Output of a DFT surrogate for materials that may not exist (not calculations).

Calculations on lithium peroxide (I4/mmm) with ML-r2SCAN yield a highest polar longitudinal frequency of 825 cm-1. With ML-r2SCAN, we obtain for silver tetrafluoroaurate (I4/mcm) a highest polar longitudinal frequency of 584 cm-1.